Approximate values from a learned model for possibly hypothetical materials:

HgTlF3 [No. 221] / ML-r2SCAN meta-GGA / electronic polarisability 9.2 Å³ per formula unit
Bi3TlLi2S6 [No. 12] / ML-HSE06 hybrid DFT / electronic polarisability 50.0 Å³ per formula unit
VMgSrO4F [No. 15] / ML-r2SCAN meta-GGA / electronic polarisability 10.4 Å³ per formula unit
YPrTe3 [P42/mnm] / ML-HSE06 hybrid DFT / electronic polarisability 29.8 Å³ per formula unit
NaSbF6 [R-3] / ML-r2SCAN meta-GGA / electronic polarisability 6.44 Å³ per formula unit
tristrontium tungstate [No. 15] / ML-HSE06 hybrid DFT / electronic polarisability 16.8 Å³ per formula unit
Mg5Si6TeO20 [No. 189] / ML-HSE06 hybrid DFT / electronic polarisability 30.2 Å³ per formula unit
ZnIn2Se4 [P-3m1] / ML-r2SCAN and r2SCAN+rVV10 / electronic polarisability 29.8 Å³ per formula unit